Estimates for ideal, clean interfaces

| Formula | Theory | Remark | Work of separation per unit area [J/m^2] |
|---|---|---|---|
| NbPd<sub>3</sub>(101)/Xe(110) interface | estimated r2SCAN+rVV10 | this method failed a lab check: work of separation | 0.4 |